This document contains no calculations or measurements, only machine-learned estimates of what each named method would give. Some random noise has been added.

In the case of a single S interstitial where Ni3Sn4 meets Ge(110) (remark: an idealized interface), the best-site segregation energy (interface minus semiconductor interior) from surrogate r2SCAN is -3.0 eV.
We report the surrogate HSE06 neutral-pair binding energy (positive when the pair is more stable than its separate neutral parts) for one O atom in place of a host Si atom paired with the Al_Si substitutional defect at nearest-neighbour distance in Si as 1.5 eV.
We report the surrogate HSE06 neutral binding energy (referenced to the two isolated neutral defects, positive if pairing is favoured) for a complex of one Be atom in place of a host Si atom and Cd at a site normally held by Si at nearest-neighbour separation in SiGe (F-43m) as 0.8 eV.
For a defect pair in In0.5Ga0.5As, with In and Ga in alternate (001) planes (the real alloy is mostly random) with Ta at an interstitial site next to one Br atom in place of a host As atom, we find the surrogate HSE06 pair dissociation energy (energy needed to split the neutral pair into isolated neutral defects) to be 0.4 eV.
In surrogate r2SCAN, the dopant segregation energy associated with the Bi-on-Si substitution at the boundary between Si(110) and a film of LaSn3 (remark: an idealized interface) is -2.3 eV.
We report the surrogate HSE06 pair dissociation energy (energy needed to split the neutral pair into isolated neutral defects) for interstitial B and Hf occupying one Sn site on neighbouring sites in litharge-type SnO as -0.1 eV.
In surrogate HSE06, the neutral binding energy (referenced to the two isolated neutral defects, positive if pairing is favoured) associated with a defect pair in germanium with substitutional Te on the Ge site next to the Li_i defect is 0.8 eV.
What does surrogate HSE06 give for the pairwise binding energy of an interstitial W atom paired with one Cl atom in an interstitial position at nearest-neighbour distance in α-Al2O3 (remark: all defects neutral)? about 6.2 eV.
For the nearest-neighbour configuration of interstitial F and a single Ge atom replacing Al in zinc-blende AlAs, surrogate HSE06 gives the neutral binding energy (referenced to the two isolated neutral defects, positive if pairing is favoured) as 1.79 eV.
What does surrogate HSE06 give for the trapping energy (energy released when the neutral cluster binds one more neutral interstitial) of one Mn atom in an interstitial position attached to the SnV cluster in Si? about 2.5 eV.
The entry for wurtzite AlN with an interstitial Mo atom sitting right next to interstitial W records the surrogate HSE06 neutral-pair binding energy as 2.4 eV.
The surrogate r2SCAN+rVV10 result for the work of adhesion (energy per area to part the interface into relaxed surfaces, leaving the impurity where the energy is lower) of N-ended tungsten carbide-type TaN(0001) coated with Cu(111), with N at an areal density of 3.8 nm^-2 at the boundary (remark: this method has passed no lab check, and failed one on pairs that react) is 2.3 J/m².
